# Predictions of a model fitted to DFT for real and hypothetical materials

ML-r2SCAN predicts that the (121) surface of Y3Pd (Pnma) has a work function Φ of 3.32 eV.

ML-r2SCAN predicts that the Ag4SbSe5 (001) surface (I4/m) has a work function Φ of 5.02 eV.